formula	symmetry	method	mh [mₑ]
KAgHgSe2	C2/m	ML-r²SCAN+rVV10	0.6
NiSnP2S6	R3	ML-r²SCAN+rVV10	1.9
Na₆MgIn₃Fe₃Te₁₃	I4̄, No. 82	ML-r²SCAN+rVV10	2.3
BiHgO₂Cl	Pnma, No. 62	ML-r²SCAN+rVV10	2.6
TlPb8O4Br9	P4/n	ML-r²SCAN+rVV10	4
InH₂Br	R3̄m, No. 166	ML-r²SCAN+rVV10	0.7
Na₂Cr₂SiS₆	C2/m, No. 12	ML-r2SCAN meta-GGA	2.2
As13H10Ru4O4	P-1	ML-r²SCAN+rVV10	4
C₂₆H₃₂Cd₂V₆O₁₂	P1̄, No. 2	ML-r²SCAN+rVV10	16
Ga4GeSb2Te	I-42m	ML-r²SCAN+rVV10	0.30
CsRbK₄P₂	R3̄m, No. 166	ML-r²SCAN+rVV10	2.4
Cs4Ag5BiTe3	Pbam	ML-r²SCAN+rVV10	0.6